Estimated by a model fitted to DFT

C2/c YNbO4(010) on Fm-3m CdO(100)
functional: estimated r²SCAN+rVV10
work of separation: 0.68 J/m²

Bi2Ir2O7(111) [Fd-3m]/CoSi2(111) [Fm-3m] stack
functional: estimated r²SCAN+rVV10
work of separation: 3.37 J/m²